According to ML-r2SCAN+rVV10, tetragonal potassium hexabromotellurate has an electron band mass of 0.60 m_e.
According to ML-r²SCAN, LaY3O6 (P-3m1) has an electron band mass of 0.96 m_e.
According to ML-r²SCAN, BeF2 (P41212) has an electron band mass of 0.67 m_e.
According to ML-r2SCAN+rVV10, C4Cl4O2S (C2/c) has an electron band mass of 4.6 m_e.
According to ML-r2SCAN+U, F9Fe4O3 (P1) has an electron band mass of 7.3 m_e.
According to ML-r2SCAN+rVV10, Ca2Cl2FH (P-3m1) has an electron band mass of 1.04 m_e.
According to ML-r²SCAN, BaCa6O24Sr2V6 (R-3) has an electron band mass of 13.5 m_e.
At the ML-r²SCAN level, AuBGe2O6 (P4mm) shows an electron band mass of 0.50 m_e.
At the ML-r2SCAN+rVV10 level, Cs3NpS8Y3 (I4/mmm) shows an electron band mass of 4.6 m_e.
At the ML-r²SCAN level, Ti2ON2 (Ibca) shows an electron band mass of 0.65 m_e.
At the ML-r²SCAN level, Al5Au5N12SmY (C2/m) shows an electron band mass of 0.48 m_e.
According to ML-r2SCAN+rVV10, H3LiSe2 (C2/m) has an electron band mass of 0.48 m_e.